Note: every value here is a machine-learned estimate of the named method's result; none was calculated or measured. Some random noise has been added.

Result for an interface between ErLaO3 and silicon(001) containing arsenic at a site normally held by Si (remark: an idealized interface; a learned potential made the glass), ML-r2SCAN level, segregation energy (final minus initial energy as the dopant leaves the semiconductor interior for the best interface site): about -0.7 eV.
Within the ML-r2SCAN approximation, the segregation energy per dopant atom for an extra cobalt atom between lattice sites at an interface site in the iridium (fcc)/silicon(110) stack (remark: an idealized interface) takes the value -2.1 eV.
ML-r2SCAN | an interstitial aluminum atom at the junction of tantalum diboride and SiGe(110) (remark: an idealized interface) | interfacial dopant segregation energy | about -2.9 eV
Q: What is the ML-r2SCAN energy of segregation (dopant at the optimal interface site minus dopant in the semiconductor) for a substitutional tellurium atom placed at the ytterbium (fcc)-on-silicon(001) interface (remark: an idealized interface)? A: about -3.6 eV.
For the dopant segregation energy (best interface site relative to the semiconductor interior, negative if the interface is preferred) for trinickel silicide on germanium(110) with one zinc atom in an interstitial position at the interface (remark: an idealized interface), the ML-r2SCAN value is -2.15 eV.
The interfacial segregation energy that ML-r2SCAN assigns to gallium on a host lattice site at the interface of ZrNi2Ga (relaxed from COD 1522464) on germanium(110) (remark: an idealized interface) is -0.8 eV.
Entry for sulfur on a host lattice site at the junction of antimony and silicon(001) (remark: an idealized interface): ML-r2SCAN energy of segregation (dopant at the optimal interface site minus dopant in the semiconductor) = -1.9 eV.
Within the ML-r2SCAN approximation, the best-site segregation energy for an interface between zirconium monoarsenide and silicon(111) containing an interstitial nitrogen atom (remark: an idealized interface) takes the value -0.9 eV.
ML-r2SCAN bulk-to-interface transfer energy (dopant energy at the best interface site minus that in the semiconductor) for the boron-on-Ge substitution at the plane of contact between lanthanum (fcc) and germanium(111) (remark: an idealized interface): -0.97 eV.
What does ML-r2SCAN give for the interface segregation energy (lowest-energy interface site minus semiconductor bulk site) of an interface between platinum dialuminide (relaxed from COD 9009032) and silicon(110) containing the Sc_i defect (remark: an idealized interface)? -3.1 eV.
As for a single ruthenium interstitial located at the silicon(111)/ScNiSi boundary (remark: an idealized interface), the interface segregation energy with ML-r2SCAN comes out at about -1.54 eV.
